Surrogate-model predictions

estimated r2SCAN run on ZnTe [F-43m], C on interstitial sites with charge 0, zinc-blende finished: migration enthalpy = 0.62 eV
ML-estimated r2SCAN run on Sc2O3 [Ia-3], Pd migration by the interstitial mechanism, bixbyite, charge 0 finished: energy barrier for diffusion (excluding formation) = 0.93 eV
estimated HSE06 run on Ge [Fd-3m], oxygen migration by the interstitial mechanism, diamond-cubic, charge -2 finished: rate-limiting migration barrier = 1.25 eV
estimated HSE06 run on SiC [P63mc], In migration by the interstitial mechanism, 4H, charge +3 finished: diffusion barrier = 2.39 eV